Estimated by a model fitted to DFT

Q: What does estimated r2SCAN+rVV10 give for Ca4P2O(001) deposited on ZnTe(100)?
A: The interfacial work of separation is 0.94 J m⁻².